| formula | space group | theory | remark | result |
|---|---|---|---|---|
| Co2Fe4Np2Li10O19 | P21/c | ML-r2SCAN+U and HSE06 | - | ε_inf 4.39 |
| K4GdSbCl12 | I41/amd | ML-r2SCAN+rVV10 | without LO-TO splitting | maximum zone-center phonon frequency (no LO-TO splitting) 337 cm⁻¹ |